amorphous Ca35Fe30W18Zr17
functional: ML-DFT-r2SCAN
remark: a learned potential made the glass
energy of formation: 0.32 eV atom⁻¹

Si₀.₅Zr₀.₅O₁.₄₅N₀.₃₆ glass
functional: ML-r2SCAN+rVV10
remark: a learned potential made the glass
energy of formation: -2.86 eV atom⁻¹

Ge₂₅Sb₂₄S₅₁ glass (at.%)
functional: ML-r2SCAN+rVV10
remark: a learned potential made the glass
energy of formation: -0.16 eV atom⁻¹

(Bi₂O₃)₀.₆₇(Al₂O₃)₀.₂₃(Ga₂O₃)₀.₁ glass
functional: ML-r2SCAN+rVV10
remark: a learned potential made the glass
energy of formation: -1.79 eV atom⁻¹

amorphous Sb28Ga21Si10Te41
functional: ML-r2SCAN+rVV10
remark: a learned potential made the glass
energy of formation: -0.08 eV atom⁻¹

Co₇₁Nb₅B₂₄ glass (at.%)
functional: ML-DFT-r2SCAN
remark: a learned potential made the glass
energy of formation: -0.01 eV atom⁻¹

amorphous Sb71Sn21Ge8 oxide
functional: ML-r2SCAN+rVV10
remark: a learned potential made the glass
energy of formation: -1.52 eV atom⁻¹

Hf₅Si₄₉B₄₆ glass (at.%)
functional: ML-DFT-r2SCAN
remark: a learned potential made the glass
energy of formation: 0.19 eV atom⁻¹